These calculated values have been blurred a little, so none is exact.

According to approximate HSE06, the migration barrier (within the (0 0 1) plane) for Be migration by the interstitial mechanism in ZnO (P63mc, wurtzite, charge +2) equals 0.71 eV.
Turning to diffusion of the B_Ga-v_Ga complex in zinc-blende gallium antimonide (-3 charge state), the approximate HSE06 top of the highest hop in which the guest moves amounts to 2.8 eV.
As for interstitial N paired with a B dopant on an Al site (Nᵢ–B_Al) in 2H-aluminum nitride, the binding energy (positive if they attract) (between neutral defects) with approximate HSE06 comes out at about 1.7 eV.
Here the binding energy (positive if they attract) (between neutral defects) for Ge on Si's site next to a vacancy of Si in beta-Si3N4 (P63/m) (remark: Ge_Si–v_Si can rearrange into a lower defect; v_Si can rearrange into a lower defect) is given by approximate HSE06 as 0.28 eV.
We report the approximate HSE06 transition level below conduction band (-2/-3) for Ga on Sn's site next to Zn on Sn's site in rutile SnO2 (P42/mnm) as 1.5 eV.
